# Values estimated by a neural network for real and hypothetical materials

| Compound | Symmetry | Theory | Remark | Result |
|---|---|---|---|---|
| tetragonal La<sub>2</sub>SnAs<sub>4</sub> | P-4m2 | ML-r2SCAN+rVV10 | - | plasma frequency 4.18 eV |
| Zr2Rh on β-Ga2O3(-201) | - | ML-r²SCAN | - | specific interfacial energy -4.46 J/m^2 |
| GaSb<sub>0.875</sub>As<sub>0.125</sub>/Ga<sub>0.9375</sub>In<sub>0.0625</sub>Sb heterostructure, (110) orientation, at the in-plane lattice constant of InP<sub>0.5625</sub>Sb<sub>0.4375</sub> | - | ML-HSE06 + SOC | this method failed a lab check | VBO (GaAs<sub>0.125</sub>Sb<sub>0.875</sub> − In<sub>0.0625</sub>Ga<sub>0.9375</sub>Sb) -0.01 eV |
| orthorhombic NH<sub>4</sub>Cd<sub>2</sub>F<sub>5</sub>(012) slab | Pmmn | ML-r2SCAN+rVV10 | - | ionization energy 7.87 eV |